Approximate values from a learned model for real and hypothetical materials.

monoclinic AgTlSeS (Cc) (absolute temperature 300 K) was studied in ML-r2SCAN+rVV10, where its median vg of heat-carrying phonons equals 1.22 km/s.
monoclinic Cs2GeS4 (C2/m) (absolute temperature 300 K) was studied in ML-r2SCAN+rVV10, where its median vg of heat-carrying phonons equals 1.5 km/s.
rhombohedral Ba2TeS (R-3m) (absolute temperature 300 K) was studied in ML-r2SCAN+rVV10, where its median vg of heat-carrying phonons equals 1.7 km/s.
Within ML-r2SCAN, monoclinic Sc4Ta2Sn2O15 (P2) (absolute temperature 300 K) is found to have a median vg of heat-carrying phonons of 3.3 km/s.